Estimates, from a fitted model

Columns: ML-estimated resistivity [μΩ·cm]; ML-estimated highest phonon frequency [cm-1]
AuGa3Ce is 38.6 229
B2Pt is 45.2 856
Sr3N is 27.0 283
Rh4MnCs2 is 115 323
P213 CoSbNb is 117 256
CaMgNi4 is 29.6 315
R-3m Ni3Ba2S2 is 131 333
BaNi1.82Co0.18As2 is 69 248
Sr2Y(AgO2)4 is 115 588
Ti6C5O is 34.4 691
CCu2Mo3 is 47.4 614
NaSr3N is 78 260
P6/mmm ZnNdC is 146 616
GdIr3C0.58O0.42 is 135 489
NiGaHf is 81 255
Sn2Fe2Zr is 167 269
Cu4RbSe3 is 174 215
AgNdGe is 129 199
MnZr3Se6 is 285 257
CsCu2Au3 is 30.5 188
CrPrSb3 is 105 223
Pt3CeGe is 106 242
FeSb is 265 255
NbLa is 69 157